Machine-learning estimates, not calculations

[ML-r2SCAN+rVV10] barium zirconate (100) [Pm-3m] grown on calcium carbonate (10-14) [R-3c]: work of separation per unit area = 0.9 J/m^2
[ML-r2SCAN+rVV10] P63/mmc NbSe2(0001) on P6/mmm YGa2(0001): work of separation per unit area = 2.7 J/m^2
[ML-r2SCAN+rVV10] C2/m Nb6C5(11-1) on P21/m V2O5(001) (remark: this method failed a lab check: work of separation): work of separation per unit area = 3 J/m^2
[ML-r2SCAN+rVV10] iridium oxide (100) [P4_2/mnm] grown on Ru2B3(10-10) [P6_3/mmc]: work of separation per unit area = 3.6 J/m^2
[ML-r2SCAN+rVV10] ruthenium(10-10) [P6_3/mmc] grown on strontium nitride bromide (0001) [R-3m] (remark: this method failed a lab check: work of separation): work of separation per unit area = 0.6 J/m^2
[ML-r2SCAN+rVV10] La2BiO2(101) [I4/mmm] grown on LaRh2(100) [Fd-3m]: work of separation per unit area = 2.1 J/m^2
[ML-r2SCAN+rVV10] P-4m2 AlInP2(100) [zincblende (110)] on Immm Sr2PdO3(001): work of separation per unit area = 0.9 J/m^2
[ML-r2SCAN+rVV10] Fd-3m Ge(111) on Pm-3m KMgF3(100): work of separation per unit area = 0.3 J/m^2
[ML-r2SCAN+rVV10] divanadium carbide (010) [Pbcn] grown on gallium nitride (110) [F-43m] (remark: this method failed a lab check: work of separation): work of separation per unit area = 3.5 J/m^2
[ML-r2SCAN+rVV10] titanium nitride (100) [Fm-3m] grown on potassium azide (001) [I4/mcm] (remark: this method failed a lab check: work of separation): work of separation per unit area = 0.6 J/m^2
[ML-r2SCAN+rVV10] YRh2(110) [Fd-3m] grown on AlGaN2(100) [Pmc2_1] [wurtzite (11-20)] (remark: this method failed a lab check: work of separation): work of separation per unit area = 2.4 J/m^2
[ML-r2SCAN+rVV10] Pd3Te2(010) [Cmcm] grown on scandium vanadate (100) [I4_1/amd] (remark: this method failed a lab check: work of separation): work of separation per unit area = 0.6 J/m^2
[ML-r2SCAN+rVV10] magnesium oxide (100) [Fm-3m] grown on LiRhO2(10-14) [R-3m]: work of separation per unit area = 2.8 J/m^2
[ML-r2SCAN+rVV10] tungsten(100) [Im-3m] grown on nickel antimonide (10-10) [P6_3/mmc]: work of separation per unit area = 3.3 J/m^2
[ML-r2SCAN+rVV10] MgPd(110) [Pm-3m] grown on lanthanum bromide (10-10) [P6_3/m] (remark: this method failed a lab check: work of separation): work of separation per unit area = 0.4 J/m^2
[ML-r2SCAN+rVV10] germanium dioxide (101) [P4_2/mnm] grown on silicon carbide (110) [F-43m]: work of separation per unit area = 3.2 J/m^2
[ML-r2SCAN+rVV10] Sr3SnO(110) [Pm-3m] grown on thorium(100) [Fm-3m]: work of separation per unit area = 0.8 J/m^2
[ML-r2SCAN+rVV10] MgPd(100) [Pm-3m] grown on LuMg(100) [Pm-3m]: work of separation per unit area = 3.7 J/m^2
[ML-r2SCAN+rVV10] dicalcium silicate (100) [Pnma] grown on magnesium bismuthate (110) [P4_2/mnm]: work of separation per unit area = 1.1 J/m^2
[ML-r2SCAN+rVV10] Pm-3m FeCo(110) on Cmce KO(111) (remark: this method failed a lab check: work of separation): work of separation per unit area = 0.6 J/m^2
[ML-r2SCAN+rVV10] Pmmm KAuO2(010) on Fm-3m LiH(100): work of separation per unit area = 0.2 J/m^2
[ML-r2SCAN+rVV10] cobalt(10-10) [P6_3/mmc] grown on dicobalt silicide (001) [Pnma]: work of separation per unit area = 3.9 J/m^2
[ML-r2SCAN+rVV10] rhenium(0001)/hafnium oxide (001) (baddeleyite structure) (remark: this method failed a lab check: a work of adhesion's change between two substrates): interface separation energy = 1.6 J/m^2
[ML-r2SCAN+rVV10] copper diselenide (101) [Pnnm] grown on iridium oxide (110) [P4_2/mnm]: work of separation per unit area = 1.6 J/m^2